{"formula": "La2Ca2Se5", "sg": "Pnma, no. 62", "case": "(100) surface, from the bulk band edges", "xc": "ML-DFT-HSE06", "valence band maximum below the vacuum level [eV]": 5.3}
{"formula": "Zn2TaN3", "sg": "C2/c, no. 15", "case": "(010) surface, from the bulk band edges", "xc": "ML-DFT-HSE06", "valence band maximum below the vacuum level [eV]": 5.4}
{"formula": "Sr3Bi2Se3S3", "sg": "R3", "case": "(01-15) surface, from the bulk band edges", "xc": "ML-r2SCAN+rVV10", "valence band maximum below the vacuum level [eV]": 5.0}
{"formula": "Ca5NiO6", "sg": "C2/m, no. 12", "case": "(131) surface, from the bulk band edges", "xc": "ML-DFT-HSE06", "valence band maximum below the vacuum level [eV]": 4.9}
{"formula": "Mg2MnWN4", "sg": "P21, no. 4", "case": "(100) surface, from the bulk band edges", "xc": "ML-DFT-r2SCAN", "valence band maximum below the vacuum level [eV]": 3.9}
{"formula": "Lu3SnB2H2O7F", "sg": "P31m, no. 157", "case": "(10-10) surface, from the bulk band edges", "xc": "ML-DFT-HSE06", "valence band maximum below the vacuum level [eV]": 6.0}
{"formula": "NpH3", "sg": "P63/mmc, no. 194", "case": "(10-12) surface, from the bulk band edges", "xc": "ML-DFT-HSE06", "valence band maximum below the vacuum level [eV]": 4.4}
{"formula": "Ba2V2W2O11", "sg": "P21/m, no. 11", "case": "(100) surface, from the bulk band edges", "xc": "ML-DFT-HSE06", "valence band maximum below the vacuum level [eV]": 4.5}
{"formula": "WS3", "sg": "Pnn2, no. 34", "case": "(100) surface, from the bulk band edges", "xc": "ML-r2SCAN+rVV10", "valence band maximum below the vacuum level [eV]": 5.5}
{"formula": "MgGe2Se5", "sg": "Pnma, no. 62", "case": "(001) surface, from the bulk band edges", "xc": "ML-DFT-HSE06", "valence band maximum below the vacuum level [eV]": 6.3}
{"formula": "Sr3GaS4Br", "sg": "Pnma, no. 62", "case": "(001) surface, from the bulk band edges", "xc": "ML-DFT-HSE06", "valence band maximum below the vacuum level [eV]": 5.3}
{"formula": "double perovskite Sr2HoRuO6", "case": "(010) surface, from the bulk band edges", "xc": "ML-DFT-HSE06", "remark": "4f levels left out", "valence band maximum below the vacuum level [eV]": 6.5}
{"formula": "Sr2GeS4", "sg": "Pnma, no. 62", "case": "(001) surface, from the bulk band edges", "xc": "ML-r2SCAN+rVV10", "valence band maximum below the vacuum level [eV]": 5.3}
{"formula": "AlWO4", "sg": "Cmmm, no. 65", "case": "(010) surface, from the bulk band edges", "xc": "ML-r2SCAN+U", "valence band maximum below the vacuum level [eV]": 6.6}
{"formula": "TiGe2O6", "sg": "C2/c", "case": "(100) surface, from the bulk band edges", "xc": "ML-DFT-r2SCAN", "valence band maximum below the vacuum level [eV]": 8.4}
{"formula": "AgTa3O8", "sg": "Ibam, no. 72", "case": "(011) surface, from the bulk band edges", "xc": "ML-DFT-HSE06", "valence band maximum below the vacuum level [eV]": 8.2}
{"formula": "BiVO4", "sg": "I41/a, no. 88", "case": "(112) surface, from the bulk band edges", "xc": "ML-DFT-HSE06", "valence band maximum below the vacuum level [eV]": 7.8}
{"formula": "Sb4Se5S", "sg": "P21/c", "case": "(100) surface, from the bulk band edges", "xc": "ML-DFT-HSE06", "valence band maximum below the vacuum level [eV]": 5.5}
{"formula": "Pd2As2O7", "sg": "C2/m, no. 12", "case": "(010) surface, from the bulk band edges", "xc": "ML-DFT-HSE06", "valence band maximum below the vacuum level [eV]": 7.4}
{"formula": "Sr2Si", "sg": "Pnma", "case": "(100) surface, from the bulk band edges", "xc": "ML-DFT-HSE06", "valence band maximum below the vacuum level [eV]": 2.3}
{"formula": "Ag6CoS4", "sg": "P2/m, no. 10", "case": "(001) surface, from the bulk band edges", "xc": "ML-DFT-HSE06", "valence band maximum below the vacuum level [eV]": 5.7}
{"formula": "Cs2ReN3", "sg": "Cc, no. 9", "case": "(010) surface, from the bulk band edges", "xc": "ML-DFT-r2SCAN", "valence band maximum below the vacuum level [eV]": 2.9}
{"formula": "Zr3GeO8", "sg": "P-43m", "case": "(110) surface, from the bulk band edges", "xc": "ML-DFT-r2SCAN", "valence band maximum below the vacuum level [eV]": 6.9}
{"formula": "C2O2N2Br2", "sg": "P21/c, no. 14", "case": "(11-3) surface, from the bulk band edges", "xc": "ML-DFT-r2SCAN", "valence band maximum below the vacuum level [eV]": 6.9}